Approximate values from a learned model for known or invented materials (not calculations)

Sr$_{0.5}$Pb$_{0.5}$HfO$_3$/NaNbO$_3$ heterojunction (substrate: LaScO$_3$(001))
functional: an ML model of a dielectric-dependent hybrid + SOC
remark: this method failed a lab check
electron barrier from the first layer into the second: -1.74 eV

SrTiO$_3$/BiAlO$_3$ heterojunction (substrate: SrTiO$_3$(001))
functional: an ML model of a dielectric-dependent hybrid + SOC
remark: this method failed a lab check
electron barrier from the first layer into the second: -0.32 eV

Ba0.5Sr0.5HfO3/LaScO3 on PbSnO3(001)
functional: an ML model of a dielectric-dependent hybrid + SOC
remark: this method failed a lab check
electron barrier from the first layer into the second: 0.61 eV

BaZrO3/SrSn0.25Ti0.75O3 on La0.5Bi0.5In0.5Y0.5O3(001)
functional: an ML model of a dielectric-dependent hybrid + SOC
remark: this method failed a lab check
electron barrier from the first layer into the second: -1.35 eV

β-Al$_{1.25}$Ga$_{0.75}$O$_3$/β-Al$_{0.5}$In$_{0.25}$Ga$_{1.25}$O$_3$ heterojunction (substrate: β-Ga$_2$O$_3$(001))
functional: an ML model of a dielectric-dependent hybrid + SOC
remark: this method failed a lab check
electron barrier from the first layer into the second: -0.91 eV

Ba0.5Pb0.5SnO3/YAl0.5Sc0.5O3 on BaHf0.25Sn0.75O3(001)
functional: an ML model of a dielectric-dependent hybrid + SOC
remark: this method failed a lab check
electron barrier from the first layer into the second: 3.23 eV

β-Ga$_2$O$_3$/β-Al$_{1.5}$In$_{0.5}$O$_3$ heterojunction (substrate: β-AlGaO$_3$(010))
functional: an ML model of a dielectric-dependent hybrid + SOC
remark: this method failed a lab check
electron barrier from the first layer into the second: 0.77 eV

BaSnO$_3$/SrHfO$_3$ heterojunction (substrate: PbSnO$_3$(001))
functional: an ML model of a dielectric-dependent hybrid + SOC
remark: this method failed a lab check
electron barrier from the first layer into the second: 3.20 eV

NaTa$_{0.25}$Sb$_{0.75}$O$_3$/KNbO$_3$ heterojunction (substrate: SrTiO$_3$(001))
functional: an ML model of a dielectric-dependent hybrid + SOC
remark: this method failed a lab check
electron barrier from the first layer into the second: -0.77 eV

LaAl0.25Y0.75O3/BaZr0.25Ti0.75O3 on BiScO3(001)
functional: an ML model of a dielectric-dependent hybrid + SOC
remark: this method failed a lab check
electron barrier from the first layer into the second: -3.32 eV

Sr$_{0.5}$Pb$_{0.5}$HfO$_3$/BiLaO$_3$ heterojunction (substrate: SrSnO$_3$(001))
functional: an ML model of a dielectric-dependent hybrid + SOC
remark: this method failed a lab check
electron barrier from the first layer into the second: -0.65 eV

SrZrO$_3$/Ca$_{0.5}$Pb$_{0.5}$Sn$_{0.25}$Ti$_{0.75}$O$_3$ heterojunction (substrate: SrTiO$_3$(001))
functional: an ML model of a dielectric-dependent hybrid + SOC
remark: this method failed a lab check
electron barrier from the first layer into the second: -1.71 eV